Estimated by a model fitted to DFT

ML-r2SCAN+rVV10 run on Nb3Pt(110)/Ti(10-10) stack finished: work of separation per unit area = 4.85 J/m^2
ML-r2SCAN+rVV10 run on PbS(111)/TlBiS2(10-11) stack finished: work of separation per unit area = 0.46 J/m^2
ML-r2SCAN+rVV10 run on Ir2P(110)/KF(100) stack (remark: this method failed a lab check: work of separation) finished: work of separation per unit area = 0.35 J/m^2
ML-r2SCAN+rVV10 run on Ca4As2O(101)/MgF2(101) stack finished: work of separation per unit area = 0.95 J/m^2
ML-r2SCAN+rVV10 run on SrPd5(0001)/Fe4N(100) stack finished: work of separation per unit area = 4.67 J/m^2
ML-r2SCAN+rVV10 run on HgPo(110)/LaCrO3(100) stack (remark: this method failed a lab check: work of separation) finished: work of separation per unit area = 0.92 J/m^2
ML-r2SCAN+rVV10 run on TiGe2(010)/cubic CdSe(111)A stack (remark: this method failed a lab check: work of separation) finished: work of separation per unit area = 1.1 J/m^2
ML-r2SCAN+rVV10 run on Pm-3m TmMg(110) on I4/mcm Nb5Si3(100) finished: work of separation per unit area = 2.94 J/m^2
ML-r2SCAN+rVV10 run on Pm-3m TbMg(100) on Pm-3m TiRu(110) finished: work of separation per unit area = 3.1 J/m^2
ML-r2SCAN+rVV10 run on PdTe(10-10)/Na2Se(110) stack (remark: this method failed a lab check: work of separation) finished: work of separation per unit area = 0.39 J/m^2
ML-r2SCAN+rVV10 run on Pm-3m LaMg(100) on P63/mmc Ru(0001) finished: work of separation per unit area = 3.34 J/m^2
ML-r2SCAN+rVV10 run on FeRh(111)/Li2CeP2(0001) stack (remark: this method failed a lab check: work of separation) finished: work of separation per unit area = 2.32 J/m^2
ML-r2SCAN+rVV10 run on TmTl(111)/Tc(10-10) stack finished: work of separation per unit area = 3.32 J/m^2
ML-r2SCAN+rVV10 run on LuNbO4(22-1)/Cu2CdSiS4(010) stack finished: work of separation per unit area = 0.71 J/m^2
ML-r2SCAN+rVV10 run on Nb(110) on WO3(−101) (monoclinic tungsten trioxide structure) (remark: this method failed a lab check: a work of adhesion's change between two substrates) finished: interface separation energy = 1.88 J/m^2
ML-r2SCAN+rVV10 run on I41md NbP(101) on I41/amd Sn(101) finished: work of separation per unit area = 1.96 J/m^2
ML-r2SCAN+rVV10 run on YPd3(100)/PbTe(100) stack (remark: this method failed a lab check: work of separation) finished: work of separation per unit area = 1.81 J/m^2
ML-r2SCAN+rVV10 run on P41212 TeO2(110) on P3221 SiO2(10-11) finished: work of separation per unit area = 2.51 J/m^2
ML-r2SCAN+rVV10 run on NbB(111)/ZnPtF6(01-12) stack (remark: this method failed a lab check: work of separation) finished: work of separation per unit area = 2.55 J/m^2
ML-r2SCAN+rVV10 run on Ba(110) on a Ca-terminated orthorhombic perovskite-type CaZrO3(010) substrate (remark: this method failed a lab check: a work of adhesion's change between two substrates) finished: interface separation energy = 0.75 J/m^2
ML-r2SCAN+rVV10 run on Fm-3m Au(110) on Pnma Nb2C(011) finished: work of separation per unit area = 3.07 J/m^2
ML-r2SCAN+rVV10 run on P-6m2 WN(0001) on Pm-3m LuPd(111) finished: work of separation per unit area = 5.06 J/m^2
ML-r2SCAN+rVV10 run on LaSeF(0001)/rhombohedral Ga2O3(0001) stack finished: work of separation per unit area = 1.56 J/m^2
ML-r2SCAN+rVV10 run on CuAu(110)/MgCu2(111) stack finished: work of separation per unit area = 2.91 J/m^2